Learned estimates of DFT results for known or invented materials.

Within ML-HSE06, hexagonal Be3F9KZn in P-6c2 is found to have an optical dielectric constant of 1.9. Within ML-HSE06, orthorhombic CaO2Zn in Pna2_1 is found to have an optical dielectric constant of 3.2. Within ML-r2SCAN, hexagonal OSeSrZn in P6_3mc is found to have an optical dielectric constant of 4.8. Within ML-HSE06, ScInSiF6 in C2 is found to have an optical dielectric constant of 2.5. orthorhombic GaS5SbSr2 in Pnma was studied in ML-r2SCAN, where its electronic contribution to the dielectric constant from r2SCAN equals 5.8. Within ML-r2SCAN, triclinic Ag4GeS8Si2Sn in P-1 is found to have an electronic contribution to the dielectric constant from r2SCAN of 7.2. Within ML-r²SCAN+U and HSE06, Ni3Mn2GeO8 in R3m is found to have an optical dielectric constant of 5.2. Within ML-HSE06, monoclinic CuGeN2 in P2_1/c is found to have an optical dielectric constant of 6.0. Np2Ta2SiO10 in C2/c was studied in ML-HSE06, where its optical dielectric constant equals 4.4. Within ML-r2SCAN, triclinic SSr4Te3 in P-1 is found to have an electronic contribution to the dielectric constant from r2SCAN of 5.1. tetragonal In2N6Se in I4_1/acd was studied in ML-r2SCAN, where its optical dielectric constant equals 5.3. monoclinic Mn2O7P2 in P2_1/c was studied in ML-r²SCAN+U and HSE06, where its optical dielectric constant equals 2.8. Within ML-r2SCAN, Cs2KFe(CN)6 in C2/c is found to have an electronic contribution to the dielectric constant from r2SCAN of 2.6. InGaTeS2 in P1 was studied in ML-HSE06, where its optical dielectric constant equals 6.4. triclinic CoF24MgNb2Ta2 in P-1 was studied in ML-r²SCAN+U+rVV10 and HSE06, where its optical dielectric constant equals 2.2. monoclinic BaFe2S3 in Pm was studied in ML-r²SCAN+rVV10 and PBEsol+U, where its optical dielectric constant equals 10. Within ML-r2SCAN, rhombohedral B2NiO6Ti in R-3 is found to have an electronic contribution to the dielectric constant from r2SCAN of 4.6. Sc2Ge2O7 in Fd-3m was studied in ML-r2SCAN, where its electronic contribution to the dielectric constant from r2SCAN equals 4.4. cubic FeLiSSe in Fd-3m was studied in ML-r2SCAN, where its electronic contribution to the dielectric constant from r2SCAN equals 10. Within ML-r²SCAN+rVV10 and HSE06, cubic Br6GeRb2 in Fm-3m is found to have an optical dielectric constant of 3.5. monoclinic Ga2N10ScY7 in P2_1 was studied in ML-HSE06, where its optical dielectric constant equals 6.7. Within ML-PBE0, monoclinic Na2O3Zr in C2/c is found to have an optical dielectric constant of 3.1. orthorhombic AsInTeZn in Pca2_1 was studied in ML-HSE06, where its optical dielectric constant equals 9. Within ML-r2SCAN, triclinic NaO7RbSe2 in P-1 is found to have an electronic contribution to the dielectric constant from r2SCAN of 2.5.